Surrogate-model predictions

Mg(0001)/N-terminated tungsten carbide-type TaN(10−12) / ML-predicted r2SCAN+rVV10 (remark: this method has passed no lab check, and failed one on pairs that react) / ideal work of separation (W_sep): 2.3 J m-2
Ca(111)/Ta-terminated tungsten carbide-type TaN(0001) / ML-predicted r2SCAN+rVV10 (remark: this method has passed no lab check, and failed one on pairs that react) / ideal work of separation (W_sep): 2.64 J m-2
tetragonal Cr5B3(101)/tetragonal TiAl3(001) junction / ML-predicted r2SCAN+rVV10 / separation work: 4.98 J m-2
monoclinic Ga4GeO8(001)/cubic GaSb(110) junction / ML-predicted r2SCAN+rVV10 / separation work: 0.96 J m-2
orthorhombic IrSi(101)/hexagonal ScB2(10-11) junction / ML-predicted r2SCAN+rVV10 / separation work: 3.44 J m-2
monoclinic ZrTe3(001)/cubic ZrN(100) junction / ML-predicted r2SCAN+rVV10 / separation work: 1.26 J m-2
Pt3Sn(111) on ScN(001) (rock salt structure) / ML-predicted r2SCAN+rVV10 (remark: this method failed its lab check) / ideal work of separation (W_sep): 1.55 J m-2
cubic LaTe(100)/cubic NaF(100) junction / ML-predicted r2SCAN+rVV10 (remark: this method failed a lab check: work of separation) / separation work: 0.49 J m-2
Pm-3m Sc3InN(110) on P63/mmc Mg(10-11) / ML-predicted r2SCAN+rVV10 / separation work: 1.61 J m-2
cubic Pd(110)/rhombohedral Bi(01-12) junction / ML-predicted r2SCAN+rVV10 / separation work: 2.6 J m-2
orthorhombic ZrSi2(010)/hexagonal TaSi2(10-10) junction / ML-predicted r2SCAN+rVV10 / separation work: 3.37 J m-2
tetragonal ZrAl3(101)/monoclinic HfS3(001) junction / ML-predicted r2SCAN+rVV10 (remark: this method failed a lab check: work of separation) / separation work: 1.65 J m-2
orthorhombic Ir2Si(001)/hexagonal Ru(10-11) junction / ML-predicted r2SCAN+rVV10 / separation work: 4.58 J m-2
orthorhombic YF3(101)/monoclinic LuNbO4(010) junction / ML-predicted r2SCAN+rVV10 / separation work: 0.85 J m-2
rhombohedral Ti5Al2C3(0001)/tetragonal Hf3Ge2(111) junction / ML-predicted r2SCAN+rVV10 / separation work: 3.46 J m-2
hexagonal YGa2(10-11)/trigonal Ge2Sb2Te5(0001) junction / ML-predicted r2SCAN+rVV10 (remark: this method failed a lab check: work of separation) / separation work: 0.77 J m-2
cubic Au(110)/hexagonal SrP(10-10) junction / ML-predicted r2SCAN+rVV10 (remark: this method failed a lab check: work of separation) / separation work: 2.1 J m-2
orthorhombic Fe3Al2Si4(010)/orthorhombic FeAl6(100) junction / ML-predicted r2SCAN+rVV10 / separation work: 2.89 J m-2
P63/mmc AlTi4N3(0001) on I4/mmm ZrH2(101) / ML-predicted r2SCAN+rVV10 / separation work: 3.25 J m-2
hexagonal Nb3S4(10-10)/orthorhombic Ca2Sn(100) junction / ML-predicted r2SCAN+rVV10 (remark: this method failed a lab check: work of separation) / separation work: 1.76 J m-2
orthorhombic HfTe5(021)/cubic Li3Sb(110) junction / ML-predicted r2SCAN+rVV10 (remark: this method failed a lab check: work of separation) / separation work: 0.65 J m-2
Ibam SiS2(010) on I-42d MgGeP2(001) / ML-predicted r2SCAN+rVV10 / separation work: 0.61 J m-2
TiN(001)/Sr-terminated SrSnO3(010) / ML-predicted r2SCAN+rVV10 (remark: this method failed a lab check: a work of adhesion's change between two substrates) / ideal work of separation (W_sep): 1.17 J m-2
tetragonal KrF2(101)/trigonal La2O2S(01-11) junction / ML-predicted r2SCAN+rVV10 / separation work: 1.28 J m-2
P63/mmc V2AlC(0001) on Ia-3 Lu2O3(100) / ML-predicted r2SCAN+rVV10 (remark: this method failed a lab check: work of separation) / separation work: 1.87 J m-2
R-3m RbTmS2(10-11) on P-3m1 Nd2O2Se(01-11) / ML-predicted r2SCAN+rVV10 / separation work: 0.92 J m-2
Pnma Ni3B(011) on Fd-3m YIr2(110) / ML-predicted r2SCAN+rVV10 / separation work: 5.06 J m-2
hexagonal Co(10-10)/tetragonal BaNb4O6(001) junction / ML-predicted r2SCAN+rVV10 / separation work: 2.12 J m-2
cubic Pt(110)/rhombohedral BiFeO3(11-20) junction / ML-predicted r2SCAN+rVV10 (remark: this method failed a lab check: work of separation) / separation work: 2.04 J m-2
P4/nmm ZrSiS(001) on P4/mbm KAlF4(001) / ML-predicted r2SCAN+rVV10 (remark: this method failed a lab check: work of separation) / separation work: 0.18 J m-2
hexagonal Ru(10-11)/hexagonal CdSe(10-10) junction / ML-predicted r2SCAN+rVV10 (remark: this method failed a lab check: work of separation) / separation work: 1.81 J m-2
cubic Pd(100)/hexagonal Pm(0001) junction / ML-predicted r2SCAN+rVV10 / separation work: 4.35 J m-2